Rough figures, taken from calculations and perturbed at random

Crystal  Symmetry  Case  Theory  Remark  Result
beta-Si3N4  P63/m  Hf_Si-V_Si complex  approximate HSE06  the host may rearrange around Hf_Si–v_Si(-1); Hf_Si–v_Si can rearrange into a lower defect; v_Si can rearrange into a lower defect  fixed-charge binding energy for Hf_Si(0) + v_Si(-1) → Hf_Si–v_Si(-1) 1.2 eV
monoclinic ZrO2  -  Si on the Zr sublattice paired with substitutional Al on the Zr site at nearest-neighbour distance  approximate HSE06  -  association energy for Al_Zr(0) + Si_Zr(0) → Al_Zr–Si_Zr(0) 1.05 eV
zinc-blende GaAs  F-43m  substitutional Ga on the As sublattice paired with O on the As site  approximate HSE06  -  charge-conserving binding energy for Ga_As(0) + O_As(+1) → Ga_As–O_As(+1) 0.13 eV
wurtzite GaN  -  C occupying one Ga site as a nearest neighbour of B on the Ga sublattice  approximate HSE06  -  neutral complex dissociation energy 0.59 eV